Estimated by a model fitted to DFT

1. SiC (space group F-43m), P migration by the interstitial mechanism, 3C, charge -1: ML-predicted DFT-HSE06 migration barrier 1.61 eV
2. CaF2 (space group Fm-3m), Al on Ca's site next to interstitial Ca: ML-DFT-HSE06 complex binding energy for Al_Ca′ + Ca_i^{•} -> (Al_Ca-Ca_i)^{×} (isolated defects minus complex) 1.81 eV
3. monoclinic HfO2 (space group P21/c), N on O's site next to a vacancy of Hf: surrogate DFT-HSE06 complex binding energy for neutral defects (isolated defects minus complex) 4.17 eV
4. ZrO2 (space group P42/nmc), Ni migration by the interstitial mechanism, tetragonal, charge +1: ML-DFT-r2SCAN migration barrier 1.72 eV
5. ZnSe (space group F-43m), C migration by the interstitial mechanism, zinc-blende, charge +2: estimated DFT-HSE06 migration barrier 0.98 eV
6. ordered Hf0.5Zr0.5O2 (space group No. 7), In–Al complex (In_Hf–Al_Hf), ordered arrangement of the alloy atoms: surrogate DFT-HSE06 (remark: shallow levels aren't counted) transition level (-2/0) above Ev 1.48 eV
7. monoclinic Ga2O3, C–Li complex (C_i–Li_Ga): estimated DFT-HSE06 complex binding energy for Li_Ga′′ + C_i^{••} -> (Li_Ga-C_i)^{×} (isolated defects minus complex) 2.9 eV
8. sphalerite-type CdTe, N–I complex (N_Te–I_Te): ML-estimated DFT-HSE06 complex binding energy for EF at the VBM (isolated defects minus complex) 0.38 eV
9. diamond cubic Si, Fe–Cl complex (Fe_i–Cl_Si): ML-predicted DFT-HSE06 (remark: shallow levels aren't counted) double donor level (+1/+2) above Ev 0.36 eV
10. rutile GeO2 (space group P42/mnm), Ag on Ge's site next to interstitial vanadium (V, which isn't a vacancy): surrogate DFT-HSE06 complex binding energy for EF at the VBM (isolated defects minus complex) 0.91 eV
11. zincblende GaAs, Zn–P complex (Zn_Ga–P_Ga): surrogate DFT-HSE06 (remark: shallow levels aren't counted) acceptor level (-1/0) above Ev 1.13 eV
12. bixbyite In2O3 (space group No. 206), S–P complex (S_O–P_O): surrogate DFT-HSE06 (remark: shallow levels aren't counted) transition level (+3/+5) above Ev 1.12 eV
13. α-quartz SiO2 (space group No. 154), interstitial N diffusion, q=+1: estimated DFT-HSE06 migration barrier 1.7 eV
14. β-Si3N4, Sb–Al complex (Sb_Si–Al_Si): ML-estimated DFT-HSE06 (remark: shallow levels aren't counted) donor level (0/+1) above Ev 0.09 eV
15. sapphire (Al2O3), F–Mg complex (F_i–Mg_Al): estimated DFT-HSE06 complex binding energy for Mg_Al^{×} + F_i^{•} -> (Mg_Al-F_i)^{•} (isolated defects minus complex) 0.71 eV
16. zincblende Si0.5Ge0.5 (space group No. 216), K–vacancy complex (K_i–V_Si), ordered arrangement of the alloy atoms: ML-DFT-HSE06 (remark: shallow levels aren't counted) donor level (0/+1) above Ev 0.05 eV